Estimates, from a fitted model

Columns: ML-estimated heat conductivity [W/(m K)]; ML-estimated enthalpy of formation ΔH_f [eV/atom]; ML-estimated atomic volume Ω [Å³]; ML-estimated bulk modulus [GPa]; ML-estimated Debye temperature Θ_D [K]
Al2Se2O7 = 3.15 -2.0 12.72 48.0 426
Hg0.4Cd0.6Te = 1.03 -0.36 33.7 40.1 147
ZrIrPb = 5.1 -0.64 19.76 151 221
SrIrPtS6 = 7.3 -0.77 20.1 73 263
SbSe2 = 1.35 -0.21 26.8 29.6 172
Cu0.85Cd0.15BiSCl2 = 0.56 -0.74 22.8 43.4 204
DyScMoS6 = 2.14 -1.5 21.7 53 279
TlFe3S3 = 1.40 -0.49 18.45 39.3 220
Li2La2Fe2O7 = 4.08 -2.7 11.65 137 471
SnS5 = 2.16 -0.22 25.0 14.9 197
SiAg3P7 = 1.60 -0.13 19.04 72 326
AgCl0.96O0.04 = 0.67 -0.64 21.5 42.8 152
Ca2AsBrO4 = 2.22 -2.6 16.13 63 358
ZnSnP0.3As1.7 = 2.47 -0.25 24.7 63 287
SrNd6Ti2Nb2O19 = 1.08 -3.5 13.19 146 451
Mn2Ge3 = 6.6 -0.11 14.84 93 386
Zn(SbF6)2 = 1.93 -2.4 13.62 24.0 267
Zn9GaAs7 = 2.74 -0.30 20.5 66 277
CrSbSeBr4 = 0.59 -0.72 29.2 16.7 153
BeGeAs2 = 37.1 -0.21 19.59 78 410
PtGa3 = 15.0 -0.47 16.81 116 279
TiAsNi (space group F-43m) = 5.1 -0.78 13.81 149 382
TeAuF5 = 0.52 -1.7 16.04 19.6 153
H4MnO6Se = 1.46 -1.2 10.34 35.2 333
Cs2HgGeTe4 = 0.412 -0.63 39.1 15.0 112
Y2Se3 = 2.59 -2.1 27.8 55 246
LaGe2 = 13.7 -0.71 23.4 71 245
Cd4Zr3S10 = 1.43 -1.3 22.6 64 251
Rb3ScPb6F18 = 0.53 -2.7 17.22 31.8 204
BaZrSe3 = 0.79 -1.9 27.6 61 223
Dy0.95Ho0.05Br3 = 0.84 -2.2 34.1 18.8 141
K3Tm2Cu4Br13 = 0.408 -1.5 29.6 15.7 136